Neural-network predictions.

Calculations on Mg vacancy diffusion in Mg$_4$Pd$_5$Cu in P4/mmm (path: the easiest) with ML-r²SCAN on a learned potential's paths yield an activation barrier for hopping of 0.95 eV.

Calculations on As diffusing interstitially in BeGa$_2$SnAs$_4$ in I$\bar{4}$2m (path: the easiest) with ML-r²SCAN+rVV10 on a learned potential's paths yield an activation barrier for hopping of 0.59 eV.

Calculations on Al vacancy diffusion in AlSi$_3$N$_5$ in P2$_1$2$_1$2$_1$ (ion charge: 3, path: the easiest) with ML-r²SCAN on a learned potential's paths yield an activation barrier for hopping of 2.17 eV.

Calculations on Mn migration by the interstitial mechanism in Mn5Ge3 in P63/mcm (path: the easiest) with ML-r²SCAN on a learned potential's paths yield an activation barrier for hopping of 0.63 eV.

With ML-HSE06 on a learned potential's paths, we obtain for Y vacancy diffusion in yttrium niobate (YNbO$_4$) in C2/m (ion charge: 3, path: the easiest) an activation barrier for hopping of 1.92 eV.

With ML-HSE06 on a learned potential's paths, we obtain for Ni diffusing interstitially in nickel iodide (NiI$_2$) in R$\bar{3}$m (ion charge: 2, path: the easiest) an activation barrier for hopping of 0.96 eV.

With ML-r²SCAN+U on a learned potential's paths, we obtain for Cd vacancy diffusion in Cd(VO)$_2$(AsO$_4$)$_2$ in Fdd2 (ion charge: 2, path: the easiest) an activation barrier for hopping of 2.98 eV.

With ML-HSE06 on a learned potential's paths, we obtain for Co diffusing interstitially in Zn$_7$CoSe$_8$ in F$\bar{4}$3m (ion charge: 1, path: the easiest) an activation barrier for hopping of 0.85 eV.

With ML-HSE06 on a learned potential's paths, we obtain for S migration by the interstitial mechanism in MgBeS2 in Pmc21 (path: the easiest) an activation barrier for hopping of 0.53 eV.

With ML-r²SCAN on a learned potential's paths, we obtain for Sn migration by the vacancy mechanism in Hf2Ni9Sn in P4/mmm (path: the easiest) an activation barrier for hopping of 2.25 eV.

Calculations on S diffusing interstitially in YCu$_3$S$_3$ in R$\bar{3}$ (path: the easiest) with ML-r²SCAN+rVV10 on a learned potential's paths yield an activation barrier for hopping of 0.68 eV.

With ML-HSE06 on a learned potential's paths, we obtain for Cd vacancy diffusion in CdYPSe in R3m (ion charge: 2, path: the easiest) an activation barrier for hopping of 0.81 eV.

Calculations on O vacancy diffusion in strontium nickelate (SrNiO$_3$) in P6$_3$/mmc (ion charge: -2, path: the easiest) with ML-r²SCAN+U on a learned potential's paths yield an activation barrier for hopping of 1.39 eV.

Calculations on Ti vacancy diffusion in Ti$_{13}$Zn$_3$ in Pm$\bar{3}$m (path: the easiest) with ML-r²SCAN on a learned potential's paths yield an activation barrier for hopping of 0.50 eV.

With ML-r²SCAN on a learned potential's paths, we obtain for Rh diffusing interstitially in RhRuO$_4$ in P2$_1$/c (path: the easiest) an activation barrier for hopping of 0.76 eV.

Calculations on Li diffusing interstitially in NaLiCdCl$_4$ in Imma (ion charge: 1, path: the easiest) with ML-HSE06 on a learned potential's paths yield an activation barrier for hopping of 0.15 eV.

With ML-HSE06 on a learned potential's paths, we obtain for Sr migration by the vacancy mechanism in SrGa2O4 in Imma (charge: 2, path: the easiest) an activation barrier for hopping of 2.04 eV.

Calculations on O vacancy diffusion in Ba$_3$IrO$_6$ in R$\bar{3}$ (ion charge: -2, path: the easiest) with ML-r²SCAN on a learned potential's paths yield an activation barrier for hopping of 1.16 eV.

Calculations on Ga migration by the interstitial mechanism in Ti7VGa12Au4 in Cm (path: the easiest) with ML-r²SCAN on a learned potential's paths yield an activation barrier for hopping of 0.38 eV.

Calculations on Be vacancy diffusion in wurtzite-derived BeCN$_2$ (ion charge: 2, path: the easiest) with ML-r²SCAN on a learned potential's paths yield an activation barrier for hopping of 2.06 eV.

With ML-r²SCAN on a learned potential's paths, we obtain for Ta diffusing interstitially in Y$_2$TaPd$_9$ in P4/mmm (path: the easiest) an activation barrier for hopping of 1.61 eV.

Calculations on C migration by the vacancy mechanism in Y8Sc4Ge6C3 in Imm2 (path: the easiest) with ML-r²SCAN on a learned potential's paths yield an activation barrier for hopping of 2.59 eV.

With ML-r²SCAN+rVV10 on a learned potential's paths, we obtain for Mo diffusing interstitially in W$_2$MoS$_6$ in R3m (ion charge: 2, path: the easiest) an activation barrier for hopping of 1.03 eV.

With ML-r²SCAN on a learned potential's paths, we obtain for Si diffusing interstitially in Mn$_2$CoSi$_6$ in C2/m (path: the easiest) an activation barrier for hopping of 1.02 eV.

Calculations on S vacancy diffusion in GeLa$_4$S$_7$ in P$\bar{3}$m1 (ion charge: -2, path: the easiest) with ML-HSE06 on a learned potential's paths yield an activation barrier for hopping of 0.80 eV.

With ML-r²SCAN on a learned potential's paths, we obtain for O migration by the vacancy mechanism in CuRh2O4 in Fd-3m (charge: -2, path: the easiest) an activation barrier for hopping of 1.18 eV.

With ML-HSE06 on a learned potential's paths, we obtain for K diffusing interstitially in K$_3$Ti$_2$ON$_3$ in Pnma (ion charge: 1, path: the easiest) an activation barrier for hopping of 0.32 eV.

Calculations on O migration by the vacancy mechanism in Sc6Ir6CN2O12 in P1 (path: the easiest) with ML-r²SCAN+U on a learned potential's paths yield an activation barrier for hopping of 1.89 eV.

Calculations on Na migration by the vacancy mechanism in Na3Pb2NbSe6 in C2/m (charge: 1, path: the easiest) with ML-r²SCAN on a learned potential's paths yield an activation barrier for hopping of 0.59 eV.

With ML-r²SCAN on a learned potential's paths, we obtain for Li vacancy diffusion in lithium antimonate (LiSbO$_3$) in Pnna (ion charge: 2, path: the easiest) an activation barrier for hopping of 1.04 eV.

Calculations on S migration by the vacancy mechanism in CsDyS2 in P63/mmc (charge: -2, path: the easiest) with ML-HSE06 on a learned potential's paths yield an activation barrier for hopping of 1.28 eV.

With ML-r²SCAN+rVV10 on a learned potential's paths, we obtain for Pt migration by the vacancy mechanism in K6Be4SnAs14Pt3 in P2 (charge: 1, path: the easiest) an activation barrier for hopping of 2.00 eV.